Compound, Space group, Case, Method, Result
orthorhombic Ti₂Bi₂O₇, Imma, "Tiᵢ migration, ion charge: 2, path: the easiest", ML-r2SCAN on a learned potential's paths, migration barrier 1.53 eV
NbCuNi11RuAu2, R3m, -, ML-r²SCAN, predicted band gap 0.00 eV